Surrogate-model predictions

estimated HSE06 predicts that a Mo_Ti substitution next to niobium at a titanium site in anatase TiO2 has a binding energy (positive if they attract) (between neutral defects) of -0.01 eV.
ML-predicted HSE06 predicts that an extra, interstitial lithium atom paired with interstitial manganese in baddeleyite-type HfO2 has a binding energy of the complex formed via Li_i(+1) + Mn_i(+4) → Li_i–Mn_i(+5) of -0.61 eV.
ML-estimated HSE06 predicts that substitutional La on the Hf site and Si on the Zr sublattice side by side in Hf0.5Zr0.5O2 in hafnia's polar orthorhombic form, with Hf and Zr in alternate (001) planes has a neutral-state association energy of 0.99 eV.
ML-predicted HSE06 predicts that a Mg_Si substitution beside a Ba_Si substitution in zircon, ZrSiO4 has a binding energy of the -2 complex of 0.88 eV.